| crystal | space group | system | method | volumetric specific heat at constant volume [MJ/(m³ K)] |
|---|---|---|---|---|
| SnNa$_{2}$SrS$_{4}$ | P3$_{1}$21, #152 | temp. 300 K | ML-DFT-r2SCAN | 1.51 |